Calculated results with some random noise added

According to approximate HSE06, zinc substituting for copper next to a missing oxygen atom in Cu2O (Pn-3m) has a binding energy (positive if they attract) (Zn_Cu(+1) + v_O(0) → Zn_Cu–v_O(+1)) of 0.39 eV.

According to approximate HSE06, the Sc_Hf-Si_Hf complex in o-HfO2 (Pca21) (remark: the host may rearrange around Sc_Hf–Si_Hf(+1)) has a binding energy for Sc_Hf(0) + Si_Hf(+1) → Sc_Hf–Si_Hf(+1) of 0.02 eV.

According to approximate HSE06, a complex of Ti on the Zr sublattice and Si on the Zr sublattice at nearest-neighbour separation in monoclinic ZrO2 (P21/c) (remark: the host may rearrange around Si_Zr–Ti_Zr(+3); the host may rearrange around Ti_Zr(+2)) has a fixed-charge binding energy (q = +3) of 0.16 eV.

At the approximate HSE06 level, Se on Si's site next to Sn on Si's site in c-Si shows an association energy for Se_Si(+2) + Sn_Si(0) → Se_Si–Sn_Si(+2) of 0.02 eV.

According to approximate HSE06, tungsten substituting for hafnium beside a Ga_Hf substitution in HfZrO4 (Pc) (an ordered alloy) (remark: a level of Ga_Hf–W_Hf may be missing) has a binding energy (positive if they attract) (Ga_Hf(-1) + W_Hf(0) → Ga_Hf–W_Hf(-1)) of 0.03 eV.

According to approximate HSE06, a single N atom replacing O in the first coordination shell of N on the O sublattice in hafnon (HfSiO4) has a binding energy (positive if they attract) (N_O(+1) + N_O(+1) → N_O–N_O(+2)) of 3.29 eV.

According to approximate HSE06, the 1NN complex of C occupying one N site with one As atom in place of a host N atom in wurtzite GaN has an equilibrium binding energy at the conduction band's bottom of -0.26 eV.

At the approximate HSE06 level, a missing oxygen atom beside a carbon atom occupying an oxygen site in β-Ga2O3 (remark: the host may rearrange around C_O–v_O(+4); the host may rearrange around C_O(+2)) shows a stabilization energy of the pair in C_O(+2) + v_O(+2) → C_O–v_O(+4) of -0.17 eV.